Crystal; Space group; Method; Result
LiLaSiO4; C2; ML-r²SCAN0; electronic permittivity 2.98
lanthanum titanium oxide (La2Ti5O13); P1, #1; ML-r²SCAN; electronic permittivity 5.39
Rb3B6H12S4Br; P63mc, #186; ML-HSE; electronic permittivity 2.82
silver magnesium tin telluride (Ag2MgSnTe4); P1, #1; ML-HSE; electronic permittivity 8.2
Ba2AsO3N; Pnma, #62; ML-HSE; electronic permittivity 3.60
TiZnIrAl intermetallic; F-43m, #216; ML-HSE; electronic permittivity 22.9
Ba4MgSi2N6; Fddd, #70; ML-r²SCAN; electronic permittivity 5.41
LiHgTiTaO6; Pc, #7; ML-HSE; electronic permittivity 5.28
lanthanum zinc phosphide (La2Zn3P4); Pmn21, #31; ML-r²SCAN and r²SCAN+rVV10; electronic permittivity 13.2
ordered Sn0.5Ge0.25Si0.25; P3m1, #156; ML-r²SCAN; electronic permittivity by r2SCAN 15.4
radium niobium vanadium oxide (Ra2NbVO6); I4/mmm, #139; ML-r²SCAN+U and HSE06; electronic permittivity 5.11
sodium neptunium telluride (Na2NpTe3); C2/m, #12; ML-r²SCAN and r²SCAN+rVV10; electronic permittivity 7.41
Sr7AlTcN8; P-4; ML-r²SCAN; electronic permittivity 6.07
La9Bi2Ru3O24; P42; ML-PBEsol+U; electronic permittivity 6.67
CaGa4Sb2O12; I4/m, #87; ML-HSE; electronic permittivity 3.49
HgMgBeAlS4; Pc, #7; ML-r²SCAN; electronic permittivity by r2SCAN 5.31
HgAlTeBr; P3m1, #156; ML-r²SCAN and r²SCAN+rVV10; electronic permittivity 5.75
potassium barium vanadium oxide (K2BaV4O12); P4/nbm, #125; ML-HSE; electronic permittivity 2.95
Ba2Zn2Sb2O; P63/mmc, #194; ML-r²SCAN; electronic permittivity 10.2
Be2AsN3; Cmc21; ML-r²SCAN; electronic permittivity by r2SCAN 4.84
Ba2Be3Sc2B2O11; I-4m2, #119; ML-r²SCAN; electronic permittivity by r2SCAN 3.63
Sr2(Se2O5)(SeO3); P-1, #2; ML-HSE; electronic permittivity 2.86
LiAgZnSiO4; P-3m1; ML-r²SCAN; electronic permittivity 3.51
Al6Zn7Cu4S2O18; I-43m, #217; ML-r²SCAN; electronic permittivity 3.99